About these data: all values are estimated by a machine-learned model of the named method and are neither calculated nor measured. Some random noise has been added.

Next is an interface holding 3.9 atoms/nm² of S between CuAu(101) and Ru-ended RuSi(111) (caesium chloride structure) (remark: this method has passed no lab check, and failed one on pairs that react), where estimated r2SCAN+rVV10 puts the relaxed adhesion energy (work per area to split the interface, minimized over which surface keeps the impurity) at about 1.37 J/m2.
Estimated r2SCAN+rVV10 puts the separation energy per unit area (after relaxation, impurity kept on the side that minimizes the energy) for Ni(111) on N-ended Ta2N(-12-11) (ε-Fe2N structure) with 3.9e14 F atoms per square centimetre between them (remark: this method has passed no lab check, and failed one on pairs that react) at about 1.8 J/m2.
Question: For Ni(111) on Al2O3(100) (β-gallia structure) with N at an areal density of 2.0 nm^-2 where the two meet (remark: not checked against measurements), what is the interfacial work of separation in estimated r2SCAN? Answer: 0.4 J/m2.
Result for the CoAl(110)/TiSi2(111) (C54 structure) boundary decorated with 3.3 B atoms per square nanometre (remark: this method has passed no lab check, and failed one on pairs that react), estimated r2SCAN+rVV10 level, interfacial work of separation (both surfaces relaxed, impurity retained by the one that binds it more strongly): 3.3 J/m².
Applied to Cd(0001) bonded to B-ended HfB2(0001) (aluminium diboride structure) with B impurities at 2.9e14 cm⁻² in between (remark: this method has passed no lab check, and failed one on pairs that react), estimated r2SCAN+rVV10 gives the work of separation (relaxed, with the impurity staying on whichever surface gives the lower energy) as about 1.3 J/m².
The estimated r2SCAN result for the relaxed interfacial work of separation of RuAl(110) on ζ-Fe2N-type W2C(101) with B at 3/4 monolayer coverage trapped beneath the film (remark: not checked against measurements) is about 3.40 J/m2.
The predicted relaxed interfacial work of separation for the In(101)/TaN-ended Ta2N(-12-11) (ε-Fe2N structure) interface after the addition of C at a dose of 1.2e15 cm^-2 (remark: not checked against measurements), using estimated r2SCAN, is 0.6 J/m².
